Q: What does ML-r²SCAN give for SrSi on InP(001)?
A: The interfacial energy is -0.57 J/m2.

Task: estimate the ML-HSE06 result for a (11-1)-oriented monoclinic ZrCrO<sub>4</sub> surface (P2/c, monoclinic) (from the bulk band edges).
Answer: VBM depth below vacuum 7.58 eV

Task: estimate the ML-r2SCAN+rVV10 with HSE06 band edges result for a WC(10-10) contact on NiO(100) (remark: this method failed a lab check).
Answer: Φ<sub>Bn</sub> 2.91 eV

Q: What does ML-r²SCAN give for a (10-3) slab of monoclinic K<sub>2</sub>WO<sub>3</sub>(TeO<sub>3</sub>) (P2<sub>1</sub>/m, monoclinic)?
A: The surface energy per unit area is 0.28 J/m2.

Q: What does ML-HSE06 give for manganese incorporated on the gallium sublattice in hexagonal GaP (P6<sub>3</sub>mc, hexagonal) (remark: further charges may be stable)?
A: The (-/0) charge transition level above the VBM is 0.24 eV.

Q: What does ML-r2SCAN+U give for triclinic NiFe<sub>3</sub>V<sub>2</sub>(AsO<sub>4</sub>)<sub>6</sub> (P1, triclinic)?
A: The effective mass of holes is 24.6 m_0.

Task: estimate the ML-r2SCAN+rVV10 with HSE06 band edges result for a hexagonal Co(10-10) contact on CdTe(100) (remark: this method failed a lab check).
Answer: Φ<sub>Bn</sub> 0.60 eV

Task: estimate the ML-r2SCAN+rVV10 result for a (111)-oriented tetragonal Ag<sub>2</sub>BeO<sub>4</sub> surface (P4/nmm, tetragonal).
Answer: VBM depth below vacuum 6.61 eV

Task: estimate the ML-r2SCAN+D4 result for a neutral missing sulfur atom in monoclinic Cu<sub>2</sub>TeS (C2/m, monoclinic) (S-rich).
Answer: formation energy 1.43 eV

Q: What does ML-r²SCAN give for Cd2PtO4 (Cmmm) (at 300 K)?
A: The phonon thermal conductivity of the isotopically pure crystal is 12.3 W/(m·K).

Q: What does ML-r2SCAN+rVV10 with HSE06 band edges give for a zinc self-interstitial in tetragonal ZnFe<sub>2</sub>S<sub>4</sub> (I-4, tetragonal) (at the chemical potential limit most favorable to the defect) (remark: further charges may be stable)?
A: The midgap formation energy is 1.21 eV.

Task: estimate the ML-r²SCAN result for tetragonal YPdAsO (P4/nmm, tetragonal).
Answer: rigidity modulus 32.8 GPa

Q: What does ML-r2SCAN+rVV10 give for AgAlS<sub>2</sub>(103) deposited on ScAl<sub>3</sub>N<sub>4</sub>(010) [wurtzite (11-20)] (remark: this method failed a lab check)?
A: The interfacial work of separation is 1.38 J/m2.

Q: What does ML-r2SCAN+rVV10 give for a-Ti<sub>24</sub>Sn<sub>16</sub>Se<sub>54</sub>S<sub>6</sub> (at.%) (remark: a learned potential made the glass)?
A: The modulus of elasticity is 35.4 GPa.

Q: What does ML-r2SCAN+rVV10 give for a-AlO<sub>0.673</sub>N<sub>0.551</sub> (remark: a learned potential made the glass)?
A: The modulus of elasticity is 198 GPa.

Q: What does ML-r²SCAN give for selenium in copper at 700 K?
A: The grain boundary segregation free energy is -0.80 eV.